Approximate values: calculated results with some random noise added.

The predicted ΔEm for migration in the (0 0 1) plane for N migration by the vacancy mechanism in LiTaO3 (R3c, rhombohedral, on O's site, paired with a vacancy of O, charge +1), using approximate HSE, is about 2.06 eV.
The approximate HSE value of the E_mig for 3D diffusion for Si interstitial migration in lanthanum aluminium oxide (R3̄c, #167, rhombohedral, neutral) (remark: r2SCAN's barrier changed by -0.34 eV from the smaller supercell to the larger, so it may not be converged in the cell's size) is 0.8 eV.
System: Mg migration by the interstitial mechanism in BN (P63/mmc, hexagonal, charge +2); functional: approximate r²SCAN; ΔEm for migration in the (0 0 1) plane: 0.5 eV.
The approximate HSE functional places the E_mig for 3D diffusion for Cr migration by the interstitial mechanism in ZnS (F-43m, zinc-blende, charge +1, unpaired electrons: 5) at 0.13 eV.
Turning to Hf interstitial migration in yttrium oxide fluoride (R3̄m, #166, rhombohedral, +4 charge state) (remark: r2SCAN's barrier changed by +0.34 eV from the smaller supercell to the larger, so it may not be converged in the cell's size; In r2SCAN the search met a form with two or more host atoms on other elements' sites, 3.1 eV under the path's top; The lowest form's or the saddle's largest moves, in the smaller cell and then in HSE06, add up to over 0.8 Å, so HSE06's value is less sure), the approximate r²SCAN ΔEm for migration in the (0 0 1) plane amounts to about 3.4 eV.
Result for Au interstitial migration in aluminum(III) oxide (C2/m, #12, θ-phase, -1 charge state) (remark: In r2SCAN a form with the displaced host atom further from the guest, or the host further rearranged, lies up to 0.5 eV below the lowest compact form), approximate r²SCAN level, migration energy barrier along the [0 1 0] direction: 0.82 eV.
The short answer is that the approximate HSE E_mig for 3D diffusion for Au interstitial migration in titanium(IV) oxide (I4₁/amd, #141, anatase, +3 charge state) is 1.94 eV.
When La migration by the interstitial mechanism in WS2 (P63/mmc, bulk 2H, charge +3) (remark: r2SCAN's barrier changed by -0.44 eV from the smaller supercell to the larger, so it may not be converged in the cell's size) is treated with approximate r²SCAN, the ΔEm for migration in the (0 0 1) plane is about 1.55 eV.
Next is Ga interstitial migration in trisilicon tetranitride (P6₃/m, #176, β-phase, +1 charge state), where approximate HSE puts the migration energy barrier along the [0 0 1] direction at about 0.40 eV.
With the approximate r²SCAN functional, the migration energy barrier along the [0 0 1] direction for Pd interstitial migration in tin(IV) oxide (P4₂/mnm, #136, rutile, +2 charge state) works out to about 1.53 eV.
